Calculated results with some random noise added

Compound	Symmetry	System	Theory	Remark	Long-range migration barrier (within the (0 0 1) plane) [eV]
BeO	P63mc	P(i) carrying total charge +5, wurtzite	approximate r2SCAN	In r2SCAN another form that isn't compact lies up to 0.1 eV below the one that the barrier counts from	3.1